Rough figures, taken from calculations and perturbed at random

wurtzite BeO [P63mc], interstitial H next to interstitial H | approximate HSE06 hybrid DFT | (2+/0) defect level above the top of the valence band 4.21 eV
β-Ga₂O₃ [C2/m, #12], Be_Ga–N_O pair | approximate HSE06 hybrid DFT | (1-/2-) defect level above the top of the valence band 3.07 eV
α-Al₂O₃ [R-3c, #167], v_O–v_O pair | approximate HSE06 hybrid DFT | (1+/0) defect level above the top of the valence band 4.27 eV
HfZrO4 [Pc], Mg on Hf's site next to a vacancy of O, an ordered alloy | approximate HSE06 hybrid DFT | (2-/4-) defect level above the top of the valence band 5.85 eV